Estimated by a model fitted to DFT

α-Al2O3, germanium substituting for aluminum beside substitutional silver on the aluminum sublattice | ML-HSE06 (remark: shallow levels aren't counted) | ε(-1/-3) above the valence band maximum 6.41 eV
wurtzite AlN in P63mc, As on the N site paired with an In atom occupying an Al site | estimated HSE06 (remark: shallow levels aren't counted) | +1/0 thermodynamic level (from VBM) 1.37 eV